These calculated values have been blurred a little, so none is exact.

System: vacancy-mediated O diffusion on the C sublattice in diamond-cubic carbon (q = -1, unpaired electrons: 3) (remark: The lowest form's or the saddle's largest moves, in the smaller cell and then in HSE06, add up to over 0.8 Å, so HSE06's value is less sure; If the spin changes on the way, to 1 unpaired electrons, the barrier in r2SCAN could be as low as 4.81 eV; If the spin changes on the way, to 1 unpaired electrons, the barrier in HSE06 could be as low as 5.16 eV); functional: approximate HSE06 hybrid DFT; energy of the highest-lying transition state in which the impurity atom moves: about 5.35 eV.
The approximate r2SCAN meta-GGA prediction for the lowest energy found at a separation of 4.65 Å relative to the nearest-neighbor pair (charge state -2) of the La_Hf-B_Si associate in hafnon (hafnium silicate) is -0.03 eV.
If approximate r2SCAN+rVV10 with HSE06 band edges is used for Pm-3m Ti3AlN(110) on Pnma LaRhO3(001) (remark: this method failed a lab check: a barrier's change between two metals on one substrate), the resulting φ_Bn is about 1.18 eV.
Based on approximate r2SCAN meta-GGA, the shift of the VBO and CBO (In0.5Al0.5As − InP) for Ga substituting for Al or In at the In0.5Al0.5As/InP(001) interface (0.72×10¹⁴ per cm²) is estimated at 0.0 eV.
If approximate HSE06 hybrid DFT is used for the Ni_i-P_Si associate in diamond cubic silicon, the resulting binding energy (> 0 is attractive) for neutral pair from neutral constituents is -0.32 eV.
Our approximate HSE06 hybrid DFT estimate of the binding energy (> 0 is attractive) for neutral pair from neutral constituents for the H_i-Mn_Ga associate in wurtzite gallium nitride is 3.0 eV.
Using approximate r2SCAN+rVV10 with HSE06 band edges, we find that the conduction-band offset (SrNb2O6 minus GaP) for the SrNb2O6(010)/GaP(110) heterojunction is about -0.86 eV.
Method: approximate r2SCAN meta-GGA; property: segregation energy relative to bulk silicon; structure: carbon substituted for germanium or silicon at the interface of Ge grown on Si(111) (0.65×10¹⁴ per cm²); value: -0.12 eV.
